Properties predicted by machine learning for known or invented materials (not calculations).

Task: estimate the ML-r2SCAN+rVV10 result for Y2C3 (110) (I-43d) deposited on VB2 (10-11) (P6/mmm) (remark: this method failed a lab check).
Answer: work of separation 2.51 J m⁻²

Task: estimate the ML-r2SCAN+rVV10 with HSE06 band edges result for Ta2Se/single-layer PtS2 (remark: this method failed a lab check).
Answer: Schottky barrier height for electrons 0.45 eV

Task: estimate the ML-r2SCAN+rVV10 result for bilayer SrHCl (remark: this method failed a lab check).
Answer: work of separation 0.374 J m⁻²

Q: What does ML-r²SCAN give for Li2ZnSiTeSe3 (Cm)?
A: The rigidity modulus is 18.0 GPa.

Task: estimate the ML-r2SCAN+rVV10 result for Gd2RbCsS4 (P-6m2, no. 187).
Answer: electron effective mass 0.64 m₀

Task: estimate the ML-r²SCAN result for PtLaSi (I4_1md, no. 109).
Answer: electrical resistivity at 300 K 109 μΩ-cm

Q: What does ML-r2SCAN+D3 give for amorphous Sb34As6Se60 (remark: a learned potential made the glass)?
A: The predicted gap without tail states is 1.41 eV.

Task: estimate the ML model of a dielectric-dependent hybrid + SOC result for the interface of β-In0.5Al1.5O3 with β-Al0.25In0.5Ga1.25O3, (010) orientation, at the in-plane lattice constant of β-Ga2O3 (remark: this method failed a lab check).
Answer: valence band lineup (first layer measured from the second layer) -0.37 eV